Machine-learning estimates, not calculations

{"compound": "fcc Al(100) on a cubic ZrOS(100) substrate", "method": "ML-predicted r2SCAN+rVV10", "remark": "this method failed a lab check: work of separation", "work per unit area to separate the interface into two free surfaces [J/m^2]": 1.72}
{"compound": "rhombohedral ZrCl2(0001) on a δ-ZnCl2(110) substrate", "method": "ML-predicted r2SCAN+rVV10", "work per unit area to separate the interface into two free surfaces [J/m^2]": 0.24}
{"compound": "tetragonal Y2BiO2(101) on a TaN(10-10) [P-6m2] substrate", "method": "ML-predicted r2SCAN+rVV10", "work per unit area to separate the interface into two free surfaces [J/m^2]": 1.09}
{"compound": "hexagonal Ru(10-10) on a fluorite ThO2(111) substrate", "method": "ML-predicted r2SCAN+rVV10", "remark": "this method failed a lab check: work of separation", "work per unit area to separate the interface into two free surfaces [J/m^2]": 1.57}
{"compound": "TiO2(100) [P42/mnm] on a tetragonal PbF4(001) substrate", "method": "ML-predicted r2SCAN+rVV10", "work per unit area to separate the interface into two free surfaces [J/m^2]": 0.72}
{"compound": "bcc Na(100) on a cubic GeTe(100) substrate", "method": "ML-predicted r2SCAN+rVV10", "remark": "this method failed a lab check: work of separation", "work per unit area to separate the interface into two free surfaces [J/m^2]": 0.77}
{"compound": "P-3m1 PtSe2(0001) on Pm-3m HoHg(110)", "method": "ML-predicted r2SCAN+rVV10", "work per unit area to separate the interface into two free surfaces [J/m^2]": 1.68}
{"compound": "cubic HfW2(110) on a rhombohedral RbNdS2(10-14) substrate", "method": "ML-predicted r2SCAN+rVV10", "remark": "this method failed a lab check: work of separation", "work per unit area to separate the interface into two free surfaces [J/m^2]": 1.6}
{"compound": "orthorhombic IrSi(011) on a cubic SrTl(110) substrate", "method": "ML-predicted r2SCAN+rVV10", "work per unit area to separate the interface into two free surfaces [J/m^2]": 2.22}
{"compound": "Pnma PtSi(100) on R-3m Ti8C5(01-15)", "method": "ML-predicted r2SCAN+rVV10", "work per unit area to separate the interface into two free surfaces [J/m^2]": 3.25}
{"compound": "orthorhombic Ir3Si4(100) on a fcc Ag(100) substrate", "method": "ML-predicted r2SCAN+rVV10", "work per unit area to separate the interface into two free surfaces [J/m^2]": 2.28}
{"compound": "P6/mmm TaB2(10-11) on Pm-3m TiTc(110)", "method": "ML-predicted r2SCAN+rVV10", "work per unit area to separate the interface into two free surfaces [J/m^2]": 4.76}
{"compound": "LaB6(111) (calcium hexaboride type)/Sr(111) interface", "method": "ML-predicted r2SCAN+rVV10", "remark": "this method has passed no lab check, and failed one on pairs that react", "reversible work per unit area to separate the interface into two free surfaces [J/m^2]": 1.38}
{"compound": "Al3Sc(111) on LaScO3(100) (orthorhombic perovskite structure)", "method": "ML-predicted r2SCAN+rVV10", "remark": "this method failed a lab check: a work of adhesion's change between two substrates", "reversible work per unit area to separate the interface into two free surfaces [J/m^2]": 1.32}
{"compound": "Pm-3m BaNbO3(100) on I4/m Ga2Te5(121)", "method": "ML-predicted r2SCAN+rVV10", "remark": "this method failed a lab check: work of separation", "work per unit area to separate the interface into two free surfaces [J/m^2]": 1.21}
{"compound": "Fm-3m TiN(100) on P-62m CaAgAs(10-10)", "method": "ML-predicted r2SCAN+rVV10", "remark": "this method failed a lab check: work of separation", "work per unit area to separate the interface into two free surfaces [J/m^2]": 1.11}
{"compound": "R-3m Sr2NBr(0001) on Fm-3m ThO2(111)", "method": "ML-predicted r2SCAN+rVV10", "work per unit area to separate the interface into two free surfaces [J/m^2]": 0.34}
{"compound": "P63/mmc Dy(10-10) on Fm-3m TbAs(100)", "method": "ML-predicted r2SCAN+rVV10", "work per unit area to separate the interface into two free surfaces [J/m^2]": 1.8}
{"compound": "fcc Ag(110) on an orthorhombic V3B4(112) substrate", "method": "ML-predicted r2SCAN+rVV10", "work per unit area to separate the interface into two free surfaces [J/m^2]": 2.29}
{"compound": "I41/amd Mo2N(001) on I4/mmm Hf3Te2(001)", "method": "ML-predicted r2SCAN+rVV10", "work per unit area to separate the interface into two free surfaces [J/m^2]": 0.95}
{"compound": "P63/mmc Al5C3N(0001) on P-3m1 Er2O2Se(0001)", "method": "ML-predicted r2SCAN+rVV10", "work per unit area to separate the interface into two free surfaces [J/m^2]": 1.07}
{"compound": "Pmmn Ag3Sn(100) on P-31c Ti6O(10-10)", "method": "ML-predicted r2SCAN+rVV10", "work per unit area to separate the interface into two free surfaces [J/m^2]": 3.21}
{"compound": "cubic BP(110) on a tetragonal Ca4Sb2O(001) substrate", "method": "ML-predicted r2SCAN+rVV10", "work per unit area to separate the interface into two free surfaces [J/m^2]": 0.8}
{"compound": "orthorhombic Ba2PdF6(100) on a tetragonal CdZnTe2(001) [zincblende (100)] substrate", "method": "ML-predicted r2SCAN+rVV10", "work per unit area to separate the interface into two free surfaces [J/m^2]": 0.92}
{"compound": "P6/mmm YSi2(10-11) on P-62m NaO(0001)", "method": "ML-predicted r2SCAN+rVV10", "remark": "this method failed a lab check: work of separation", "work per unit area to separate the interface into two free surfaces [J/m^2]": 1.05}
{"compound": "hcp Os(0001) on an A-type Nd2O3(0001) substrate", "method": "ML-predicted r2SCAN+rVV10", "remark": "this method failed a lab check: work of separation", "work per unit area to separate the interface into two free surfaces [J/m^2]": 1.61}
{"compound": "kesterite Cu2ZnGeTe4(001) on a cubic SrS(100) substrate", "method": "ML-predicted r2SCAN+rVV10", "work per unit area to separate the interface into two free surfaces [J/m^2]": 0.7}
{"compound": "hexagonal Zr5Si3(10-10) on a cubic SrTl(100) substrate", "method": "ML-predicted r2SCAN+rVV10", "work per unit area to separate the interface into two free surfaces [J/m^2]": 2.37}
{"compound": "orthorhombic Co2Si(101) on a trigonal Ac2O3(0001) substrate", "method": "ML-predicted r2SCAN+rVV10", "remark": "this method failed a lab check: work of separation", "work per unit area to separate the interface into two free surfaces [J/m^2]": 1.74}
{"compound": "tetragonal Pt3Ge(101) on a trigonal HfS2(0001) substrate", "method": "ML-predicted r2SCAN+rVV10", "remark": "this method failed a lab check: work of separation", "work per unit area to separate the interface into two free surfaces [J/m^2]": 0.73}
{"compound": "tetragonal HfO2(001) on a cubic CsPbCl3(100) substrate", "method": "ML-predicted r2SCAN+rVV10", "work per unit area to separate the interface into two free surfaces [J/m^2]": 0.45}
{"compound": "Ta-terminated Ta2N(0001) (ε-Fe2N type)/Pd(001) interface", "method": "ML-predicted r2SCAN+rVV10", "remark": "this method has passed no lab check, and failed one on pairs that react", "reversible work per unit area to separate the interface into two free surfaces [J/m^2]": 5.96}